Surrogate-model predictions

formula; method; interfacial work of separation [J m-2]
C (0001) [P6_3/mmc]/LaMg (100) [Pm-3m] junction; estimated r2SCAN+rVV10; 1.19